crystal; symmetry; system; functional; remark; energy of defect formation with the Fermi level at the gap centre [eV]
CdAl4P4S; I-4; Co on P's site, in the growth that favours it most; ML-r2SCAN+rVV10 with HSE06 band edges; further charges may be stable; 2.6